Ni on α-Ga2O3(0001) by ML-r²SCAN with HSE06 band edges (remark: this method failed a lab check) → Φ<sub>Bn</sub> 1.3 eV
IrSn<sub>2</sub> in contact with GaSb(001) by ML-r²SCAN with HSE06 band edges (remark: this method failed a lab check) → Φ<sub>Bn</sub> 0.4 eV
Be<sub>5</sub>Au in contact with AlGaN<sub>2</sub>(000-1) by ML-r²SCAN with HSE06 band edges (remark: this method failed a lab check) → Φ<sub>Bn</sub> 1.8 eV
AgZn in contact with ZnO(000-1) by ML-r²SCAN with HSE06 band edges (remark: this method failed a lab check) → Φ<sub>Bn</sub> 0.3 eV
ZrN on InGaAs2(001) by ML-r²SCAN with HSE06 band edges (remark: this method failed a lab check) → Φ<sub>Bn</sub> 0.0 eV
TaRu in contact with Si(111), with Sb segregated at the interface by ML-r²SCAN with HSE06 band edges (remark: this method failed a lab check) → Φ<sub>Bn</sub> 0.4 eV
Ru in contact with 3C-SiC(001) by ML-r²SCAN with HSE06 band edges (remark: this method failed a lab check) → Φ<sub>Bn</sub> 0.7 eV
Ni<sub>3</sub>B in contact with InGaAs<sub>2</sub>(001) by ML-r²SCAN with HSE06 band edges (remark: this method failed a lab check) → Φ<sub>Bn</sub> 0.0 eV
ZrH in contact with diamond(110) by ML-r²SCAN with HSE06 band edges (remark: this method failed a lab check) → Φ<sub>Bn</sub> 4.4 eV
ZrZn<sub>2</sub> in contact with 3C-SiC(001) by ML-r²SCAN with HSE06 band edges (remark: this method failed a lab check) → Φ<sub>Bn</sub> 0.4 eV
Hf<sub>3</sub>Rh<sub>5</sub> in contact with c-BN(110) by ML-r²SCAN with HSE06 band edges (remark: this method failed a lab check) → Φ<sub>Bn</sub> 2.8 eV
Pd<sub>2</sub>B in contact with c-BN(001) by ML-r²SCAN with HSE06 band edges (remark: this method failed a lab check) → Φ<sub>Bn</sub> 3.0 eV